1. Al2Pt3La [Cmcm]: ML-r²SCAN interband ε2 (1.25 eV) 28.8